Machine-learning estimates, not calculations

Crystal	Theory	Remark	Work of separation W_sep [J/m^2]
orthorhombic SrHfO3(010) deposited on orthorhombic SiSe2(110)	surrogate r²SCAN+rVV10	-	0.4
cubic FeRh(110) deposited on hexagonal MoTe2(0001)	surrogate r²SCAN+rVV10	this method failed a lab check: work of separation	1.2
hcp Er(10-11) deposited on orthorhombic SrSn(001)	surrogate r²SCAN+rVV10	-	1.6
orthorhombic LaRh(001) deposited on trigonal La2O3(01-11)	surrogate r²SCAN+rVV10	this method failed a lab check: work of separation	1.1
tetragonal LaCuOSe(100) deposited on monoclinic BaBiO3(111)	surrogate r²SCAN+rVV10	-	1.3
perovskite CaSnO3(001) deposited on hexagonal Sr3GaN3(10-11)	surrogate r²SCAN+rVV10	-	1.2
bcc Cs(110) deposited on bcc Mo(110)	surrogate r²SCAN+rVV10	-	0.9
cubic YB6(110) deposited on cubic BeS(110)	surrogate r²SCAN+rVV10	this method failed a lab check: work of separation	0.8